Estimated by a model fitted to DFT

Calculations on ZnGeP2(100) (I-42d) with a LaPb3(100) (Pm-3m) overlayer with estimated r2SCAN+rVV10 (remark: this method failed a lab check: work of separation) yield an ideal work of separation of 1.35 J/m^2.

With estimated r2SCAN+rVV10, we obtain for Ag2SO4(001) (Fddd) with a BaF2(111) (Fm-3m) overlayer an ideal work of separation of 0.62 J/m^2.

With estimated r2SCAN+rVV10, we obtain for SiO2(001) (I-42d) with a GaGeTe(0001) (R-3m) overlayer an ideal work of separation of 0.3 J/m^2.

Calculations on P(010) (Cmce) with a Sn(100) (I41/amd) overlayer with estimated r2SCAN+rVV10 (remark: this method failed a lab check: work of separation) yield an ideal work of separation of 0.48 J/m^2.

With estimated r2SCAN+rVV10, we obtain for P-6m2 WN(0001) on R-3m SrUO4(01-12) (remark: this method failed a lab check: work of separation) an ideal work of separation of 2.54 J/m^2.

Calculations on R-3m MoB2(10-14) on I4/mmm OsAl2(001) with estimated r2SCAN+rVV10 (remark: this method failed a lab check: work of separation) yield an ideal work of separation of 3.23 J/m^2.

With estimated r2SCAN+rVV10, we obtain for YbIn(100) (Pm-3m) with a Cu(111) (Fm-3m) overlayer an ideal work of separation of 2.46 J/m^2.

Calculations on Pnma Co2Si(100) on P4/mmm MnPt(110) with estimated r2SCAN+rVV10 yield an ideal work of separation of 4.25 J/m^2.

Calculations on I-4 Zr3Te(110) on Pm-3m NdHg(100) with estimated r2SCAN+rVV10 yield an ideal work of separation of 3.01 J/m^2.

Calculations on CuAlO2(11-20) (P63/mmc) with a Sn(100) (I41/amd) overlayer with estimated r2SCAN+rVV10 (remark: this method failed a lab check: work of separation) yield an ideal work of separation of 0.63 J/m^2.

With estimated r2SCAN+rVV10, we obtain for Zn(0001) (P63/mmc) with an YZn(110) (Pm-3m) overlayer an ideal work of separation of 2.11 J/m^2.

Calculations on Ta5B6(010) (Cmmm) with a CoSi(110) (P213) overlayer with estimated r2SCAN+rVV10 yield an ideal work of separation of 3.7 J/m^2.

Calculations on Ca2GeO4(010) (Pnma) with a LaMg3(110) (Fm-3m) overlayer with estimated r2SCAN+rVV10 (remark: this method failed a lab check: work of separation) yield an ideal work of separation of 1.05 J/m^2.

With estimated r2SCAN+rVV10, we obtain for Cu3Al(021) (Pmmn) with a Ta2Si(112) (I4/mcm) overlayer an ideal work of separation of 3.83 J/m^2.

Calculations on NiAl(110) on Al-ended Ti2AlN(0001) (211 MAX structure) with estimated r2SCAN+rVV10 (remark: this method has passed no lab check, and failed one on pairs that react) yield an ideal work of separation of 2.98 J/m^2.

Calculations on Ga2O3(100) (C2/m) with a MoP(10-11) (P-6m2) overlayer with estimated r2SCAN+rVV10 (remark: this method failed a lab check: work of separation) yield an ideal work of separation of 1.16 J/m^2.

Calculations on P63/mmc InSe(0001) on P63/mmc K3As(10-10) with estimated r2SCAN+rVV10 yield an ideal work of separation of 0.31 J/m^2.

Calculations on Ag(001) on W2B(101) (CuAl2 structure) with estimated r2SCAN+rVV10 (remark: this method has passed no lab check, and failed one on pairs that react) yield an ideal work of separation of 2.98 J/m^2.

Calculations on La2O3(110) (Ia-3) with a RuSb2(110) (Pnnm) overlayer with estimated r2SCAN+rVV10 yield an ideal work of separation of 0.82 J/m^2.

Calculations on InN(10-10) (P63mc) with an Ir3Si4(100) (Pnma) overlayer with estimated r2SCAN+rVV10 (remark: this method failed a lab check: work of separation) yield an ideal work of separation of 3.46 J/m^2.

With estimated r2SCAN+rVV10, we obtain for Si2N2O(010) (Cmc21) with a Na3P(10-10) (P63/mmc) overlayer an ideal work of separation of 1.75 J/m^2.

Calculations on MgPd(100) (Pm-3m) with a Mo(100) (Im-3m) overlayer with estimated r2SCAN+rVV10 yield an ideal work of separation of 4.59 J/m^2.

With estimated r2SCAN+rVV10, we obtain for P63/mmc Ti3Al(0001) on P-3m1 BaMg2As2(0001) (remark: this method failed a lab check: work of separation) an ideal work of separation of 1.59 J/m^2.

With estimated r2SCAN+rVV10, we obtain for Ba4Ta2O9(0001) (P63/m) with a HfO2(101) (P42/nmc) overlayer an ideal work of separation of 0.53 J/m^2.